Throughout this document, values are a machine-learned model's estimates of what the named functional would produce, not calculations or measurements. Some random noise has been added.

The predicted relaxed work of adhesion for a layer of NiAl(110) on a substrate of molybdenum disilicide-structured WSi2(001) with N at an areal density of 2.4 nm^-2 sandwiched between them (remark: not checked against measurements), using estimated r2SCAN, is about 2.1 J/m².
When the Pb(111)-on-ruthenium diboride-structured RuB2(110) interface carrying an amount of F equivalent to 0.90 ML (remark: not checked against measurements) is treated with estimated r2SCAN, the work of adhesion (energy per area to part the interface into relaxed surfaces, leaving the impurity where the energy is lower) is 0.1 J/m².
We report the estimated r2SCAN interface segregation energy (referenced to the dopant inside the semiconductor, negative if the best interface site attracts it) for one Sc atom in an interstitial position at the interface of SiGe(001) with an overlayer of LuSi (remark: an idealized interface) as -1.4 eV.
Q: What is the estimated r²SCAN+rVV10 impurity-modified work of separation for the Ti(0001)/β-YF3-structured YF3(001) junction incorporating O at 0.58 monolayer coverage (remark: this method failed a lab check: a work of adhesion's change between two substrates)? A: 1.3 J/m².
What does estimated HSE06 give for the binding energy (positive if they attract) (between neutral defects) of Ag on Ge's site next to interstitial Ru in rutile GeO2 (P42/mnm)? 3.4 eV.
Modelling the B-Mo pair (B(i)–Mo(i)) in zinc-blende SiC with estimated HSE06, one finds that the binding energy (positive if they attract) (between neutral defects) is 1.9 eV.
Next is an interface holding 6.0 F atoms per square nanometre between Nb(110) and rock salt-structured LiF(110) (remark: this method failed a lab check: a work of adhesion's change between two substrates), where estimated r²SCAN+rVV10 puts the relaxed work of separation (impurity left on the energetically preferred surface) at 0.72 J/m².
With exchange and correlation described by estimated r2SCAN, the relaxed film-substrate work of separation for a film of Os(0001) on B-ended aluminium diboride-structured NbB2(0001) with P at a coverage of 0.67 ML at the interface (remark: not checked against measurements) is 0.9 J/m².
